ML-DFT-r2SCAN predicts that CdZnTe2(001) with a NbB2 overlayer has an energy per unit interface area of 1.26 J m⁻². ML-DFT-r2SCAN gives BP(110) with a MoPt2Si3 overlayer an energy per unit interface area of 1.49 J m⁻². ML-DFT-HSE06 predicts that La3MoO6(BO3) (P63, hexagonal) has an optical dielectric constant of 3.94. ML-DFT-HSE06 gives amorphous Ti48Y32Si20 oxide (remark: a learned potential made the glass) a predicted energy gap including band tails of 4.38 eV. ML-r2SCAN with HSE06's shift predicts that amorphous Hf0.5Mg0.42Nb0.08O1.62 (remark: a learned potential made the glass; this method failed a lab check) has a predicted optical band gap (Tauc) of 4.68 eV. ML-HSE06 on a learned potential's paths gives migration of the cadmium vacancy in ordered CdTe0.25Se0.75 (R3m, rhombohedral) (ion charge: 2, path: the easiest) a migration energy of 0.85 eV. ML-DFT-HSE06 predicts that Bi24GaIr7O48 (P-1, triclinic) has a predicted E_gap of 1.56 eV. ML-r2SCAN with HSE06's shift gives amorphous As0.53Y0.29Sb0.18 (remark: a learned potential made the glass; this method failed a lab check) a predicted optical band gap (Tauc) of 1.41 eV. ML-r2SCAN+rVV10 predicts that the tetragonal YSi2(001)/trigonal SnS2(0001) interface (remark: this method failed a lab check) has a work of separation of 0.80 J m⁻². ML-DFT-r2SCAN gives YbPb2Ge2 (P-3m1) a predicted E_gap of 0.00 eV. ML-DFT-r2SCAN gives a (10-1) slab of Ca5Dy2Cd2Ag8Sn (Pm, monoclinic) an E_surf of 0.81 J m⁻². ML-DFT-r2SCAN gives the (11-22) surface of SrPdSO6 (P312) (from the bulk band edges) a valence band maximum below the vacuum level of 6.79 eV.